Machine-learning estimates, not calculations

{"formula": "W₅Si₃(100)/TaNi₃(010) junction", "xc": "estimated r2SCAN+rVV10", "work of separation [J/m²]": 4.27}
{"formula": "WC(10-10)/WSe₂(0001) junction", "xc": "estimated r2SCAN+rVV10", "remark": "this method failed a lab check: work of separation", "work of separation [J/m²]": 0.47}
{"formula": "TiN(100)/MoSi₂(101) junction", "xc": "estimated r2SCAN+rVV10", "work of separation [J/m²]": 1.71}
{"formula": "cubic GaN(110)/MoSe₂(0001) junction", "xc": "estimated r2SCAN+rVV10", "work of separation [J/m²]": 0.38}
{"formula": "Hf₃Ge₂(100)/Cu₂ZnSiS₄(010) junction", "xc": "estimated r2SCAN+rVV10", "remark": "this method failed a lab check: work of separation", "work of separation [J/m²]": 1.99}
{"formula": "ZrRu(110)/ZrW₂(110) junction", "xc": "estimated r2SCAN+rVV10", "work of separation [J/m²]": 4.72}
{"formula": "Ni₂Si(100)/TaSb₂(001) junction", "xc": "estimated r2SCAN+rVV10", "work of separation [J/m²]": 3.59}
{"formula": "Pb(100)/YNi₂(111) junction", "xc": "estimated r2SCAN+rVV10", "work of separation [J/m²]": 2.34}
{"formula": "MgB₂(10-11)/Ni₂Si(001) junction", "xc": "estimated r2SCAN+rVV10", "work of separation [J/m²]": 3.05}
{"formula": "Ni₃P(100)/FeAl₃Si₂(001) junction", "xc": "estimated r2SCAN+rVV10", "work of separation [J/m²]": 3.87}
{"formula": "MoP(10-11)/CaO₂(001) junction", "xc": "estimated r2SCAN+rVV10", "remark": "this method failed a lab check: work of separation", "work of separation [J/m²]": 4.35}
{"formula": "TbTe(100)/orthorhombic perovskite BaTiO₃(010) junction", "xc": "estimated r2SCAN+rVV10", "remark": "this method failed a lab check: work of separation", "work of separation [J/m²]": 0.95}
{"formula": "Ir(001)/WSi₂(110) interface", "xc": "estimated r2SCAN+rVV10", "remark": "this method has passed no lab check, and failed one on pairs that react", "work of separation [J/m²]": 5.44}
{"formula": "I4/mmm In(001) on Fm-3m Co2MnSi(111)", "xc": "estimated r2SCAN+rVV10", "work of separation [J/m²]": 2.84}
{"formula": "ZrN(100)/Ni₃N(0001) junction", "xc": "estimated r2SCAN+rVV10", "work of separation [J/m²]": 3.25}
{"formula": "YbSi₂(11-20)/PtSi(100) junction", "xc": "estimated r2SCAN+rVV10", "work of separation [J/m²]": 2.37}
{"formula": "LaH₂(111)/Cu₃Sn(001) junction", "xc": "estimated r2SCAN+rVV10", "work of separation [J/m²]": 1.62}
{"formula": "Pd(100)/Sr₂Sn(001) junction", "xc": "estimated r2SCAN+rVV10", "remark": "this method failed a lab check: work of separation", "work of separation [J/m²]": 2.78}
{"formula": "hexagonal Co(10-11)/SiO₂(001) (P4₁2₁2) junction", "xc": "estimated r2SCAN+rVV10", "remark": "this method failed a lab check: work of separation", "work of separation [J/m²]": 2.02}
{"formula": "La(111)/AlF₃(11−20) interface", "xc": "estimated r2SCAN+rVV10", "remark": "this method failed a lab check: a work of adhesion's change between two substrates", "work of separation [J/m²]": 0.77}
{"formula": "SrAg₅(10-10)/WSi₂(001) junction", "xc": "estimated r2SCAN+rVV10", "work of separation [J/m²]": 2.11}
{"formula": "FePd(101)/LaRhO₃(110) junction", "xc": "estimated r2SCAN+rVV10", "remark": "this method failed a lab check: work of separation", "work of separation [J/m²]": 2.15}
{"formula": "BaCl₂(001)/TlAgTe(100) junction", "xc": "estimated r2SCAN+rVV10", "work of separation [J/m²]": 0.52}
{"formula": "Mo₂C(010)/Ni₃C(01-12) junction", "xc": "estimated r2SCAN+rVV10", "work of separation [J/m²]": 5.36}